Neural-network predictions for known or invented materials

* orthorhombic Mg1 S4 Sc2 (#65), (010)-oriented surface, from the bulk band edges: ML-hybrid DFT (HSE06) ionization potential 6.5 eV
* rhombohedral Ba4 Hf1 O6 (#167), (01-12)-oriented surface, from the bulk band edges: ML-hybrid DFT (HSE06) ionization potential 3.1 eV
* C16H12CoO6 (P21/c), (102) surface, from the bulk band edges: ML-DFT (r2SCAN) ionization potential 5.1 eV
* monoclinic Ce1 K2 S6 Sb2 (#12), (001)-oriented surface, from the bulk band edges: ML-r2SCAN+rVV10 ionization potential 3.4 eV
* AlHfSbO6 (P42nm), (110) surface, from the bulk band edges: ML-hybrid DFT (HSE06) ionization potential 8.9 eV
* orthorhombic Ba1 Si1 Sr1 (#62), (101)-oriented surface, from the bulk band edges: ML-hybrid DFT (HSE06) ionization potential 2.5 eV
* tetragonal Cd2 Se1 Te1 (#122), (102)-oriented surface, from the bulk band edges: ML-r2SCAN+rVV10 ionization potential 5.7 eV
* RaAgBiTe3 (Cmcm), (001) surface, from the bulk band edges: ML-hybrid DFT (HSE06) ionization potential 4.8 eV
* orthorhombic P3 Rb2 (#69), (131)-oriented surface, from the bulk band edges: ML-hybrid DFT (HSE06) ionization potential 3.1 eV
* monoclinic C4H6O7Ca (#4), (100)-oriented surface, from the bulk band edges: ML-hybrid DFT (HSE06) ionization potential 7.7 eV
* orthorhombic Ba1 Ca1 O5 Y2 (#62), (011)-oriented surface, from the bulk band edges: ML-hybrid DFT (HSE06) ionization potential 4.9 eV
* triclinic Hg2 O3 V1 (#2), (001)-oriented surface, from the bulk band edges: ML-hybrid DFT (HSE06) ionization potential 6.0 eV
* monoclinic Ge1 Mn1 O6 Sc2 (#14), (10-1)-oriented surface, from the bulk band edges: ML-r2SCAN+U ionization potential 5.3 eV
* AlGa3Sb4 (P-43m), (210) surface, from the bulk band edges: ML-r2SCAN+rVV10 ionization potential 4.6 eV
* As2Te3 (P63), (11-20) surface, from the bulk band edges: ML-DFT (r2SCAN) ionization potential 5.0 eV
* monoclinic Ca1 Se2 (#15), (001)-oriented surface, from the bulk band edges: ML-r2SCAN+rVV10 ionization potential 5.0 eV
* trigonal Be2 Po1 Te1 (#156), (10-10)-oriented surface, from the bulk band edges: ML-hybrid DFT (HSE06) ionization potential 5.1 eV
* triclinic In4 La4 O11 (#1), (1-21)-oriented surface, from the bulk band edges: ML-DFT (r2SCAN) ionization potential 4.3 eV
* cubic Al27 Bi1 P26 (#216), (110)-oriented surface, from the bulk band edges: ML-r2SCAN+rVV10 ionization potential 5.7 eV
* orthorhombic As2 Ga4 O9 (#55), (010)-oriented surface, from the bulk band edges: ML-DFT (r2SCAN) ionization potential 6.9 eV
* orthorhombic Al1 Gd1 O6 W1 (#33), (100)-oriented surface, from the bulk band edges: ML-r2SCAN+U ionization potential 7.8 eV
* monoclinic Rb1 S3 Si1 Tl1 (#12), (110)-oriented surface, from the bulk band edges: ML-r2SCAN+rVV10 ionization potential 4.7 eV
* CuSb2Cl12 (P-1), (110) surface, from the bulk band edges: ML-r2SCAN+rVV10 ionization potential 8.0 eV
* BSbSe3 (Pnma), (001) surface, from the bulk band edges: ML-r2SCAN+rVV10 ionization potential 5.4 eV
* rhombohedral O12 Rb2 Sn1 Te3 (#166), (10-11)-oriented surface, from the bulk band edges: ML-DFT (r2SCAN) ionization potential 6.1 eV
* CuAlTeS (Cc), (010) surface, from the bulk band edges: ML-hybrid DFT (HSE06) ionization potential 5.8 eV
* Sn2O(CN2) (Pccn), (001) surface, from the bulk band edges: ML-hybrid DFT (HSE06) ionization potential 5.2 eV
* orthorhombic Mn2 O6 Te1 (#57), (010)-oriented surface, from the bulk band edges: ML-hybrid DFT (HSE06) ionization potential 7.5 eV
* monoclinic Ac2 La1 Na3 Te6 (#12), (10-1)-oriented surface, from the bulk band edges: ML-hybrid DFT (HSE06) ionization potential 5.2 eV
* triclinic As4 Be7 Ge8 Mg1 P12 (#1), (100)-oriented surface, from the bulk band edges: ML-hybrid DFT (HSE06) ionization potential 5.6 eV
* tetragonal As2 Be4 Te1 (#119), (110)-oriented surface, from the bulk band edges: ML-hybrid DFT (HSE06) ionization potential 5.1 eV
* orthorhombic Ba1 Hf1 S3 (#62), (100)-oriented surface, from the bulk band edges: ML-hybrid DFT (HSE06) ionization potential 6.8 eV